Surrogate-model predictions for known or invented materials (not calculations)

We ran ML-r²SCAN on amorphous SiO2/HfO2 with an oxide layer of 75% Ga and 25% Eu (remark: a learned potential made the glass; this method failed a lab check; the HfO2 is largely crystalline) and found that its threshold shift is -0.05 V.
When the a-SiO₂/a-HfO₂ interface with Nb–Tm oxide interlayer (cation ratio 50:50, total cation dose 10.9×10¹⁴ cm⁻²) is calculated with ML-r²SCAN (remark: a learned potential made the glass; this method failed a lab check; the HfO2 is largely crystalline), the threshold shift is -0.08 V.
We ran ML-r²SCAN on an amorphous SiO₂/HfO₂ stack with an oxide layer whose cations are 75% magnesium and 25% boron (remark: a learned potential made the glass; this method failed a lab check; the HfO2 is largely crystalline) and found that its threshold shift is -0.29 V.
When an amorphous SiO₂/HfO₂ stack with an oxide layer whose cations are 50% boron and 50% niobium is calculated with ML-r²SCAN (remark: a learned potential made the glass; this method failed a lab check; the HfO2 is largely crystalline), the threshold shift is -0.19 V.
When an amorphous SiO₂/HfO₂ stack with an oxide layer whose cations are 75% cesium and 25% phosphorus is calculated with ML-r²SCAN (remark: a learned potential made the glass; this method failed a lab check; the HfO2 is largely crystalline), the threshold shift is -1.81 V.
When an amorphous SiO₂/HfO₂ stack with an oxide layer whose cations are 75% thorium and 25% yttrium is calculated with ML-r²SCAN (remark: a learned potential made the glass; this method failed a lab check; the HfO2 is largely crystalline), the threshold shift is -0.38 V.
We ran ML-r²SCAN on an amorphous SiO₂/HfO₂ stack with an oxide layer whose cations are 75% strontium and 25% aluminum (remark: a learned potential made the glass; this method failed a lab check; the HfO2 is largely crystalline) and found that its threshold shift is -0.89 V.
When an amorphous SiO₂/HfO₂ stack with an oxide layer whose cations are 75% holmium and 25% gallium is calculated with ML-r²SCAN (remark: a learned potential made the glass; this method failed a lab check; the HfO2 is largely crystalline), the threshold shift is -0.27 V.
We ran ML-r²SCAN on an amorphous SiO₂/HfO₂ stack with an oxide layer whose cations are 75% silver and 25% barium (remark: a learned potential made the glass; this method failed a lab check; the HfO2 is largely crystalline) and found that its threshold shift is -1.10 V.
When SiO₂/HfO₂ (amorphous, dipole layer: P oxide, cation dose: 3.6×10¹⁴/cm²) is calculated with ML-r²SCAN (remark: a learned potential made the glass; this method failed a lab check; the HfO2 is largely crystalline), the threshold shift is -0.48 V.
When amorphous SiO2/HfO2 with an oxide layer of 50% P and 50% Ti is calculated with ML-r²SCAN (remark: a learned potential made the glass; this method failed a lab check; the HfO2 is largely crystalline), the threshold shift is -0.31 V.
We ran ML-r²SCAN on an amorphous SiO₂/HfO₂ stack with an oxide layer whose cations are 50% lutetium and 50% samarium (remark: a learned potential made the glass; this method failed a lab check; the HfO2 is largely crystalline) and found that its threshold shift is -0.37 V.
When an amorphous SiO₂/HfO₂ stack with an oxide layer whose cations are 75% vanadium and 25% bismuth is calculated with ML-r²SCAN (remark: a learned potential made the glass; this method failed a lab check; the HfO2 is largely crystalline), the threshold shift is -0.37 V.
We ran ML-r²SCAN on an amorphous SiO₂/HfO₂ stack with an oxide layer whose cations are 75% phosphorus and 25% niobium (remark: a learned potential made the glass; this method failed a lab check; the HfO2 is largely crystalline) and found that its threshold shift is -0.47 V.
We ran ML-r²SCAN on an amorphous SiO₂/HfO₂ stack with an oxide layer whose cations are 75% barium and 25% strontium (remark: a learned potential made the glass; this method failed a lab check; the HfO2 is largely crystalline) and found that its threshold shift is -1.33 V.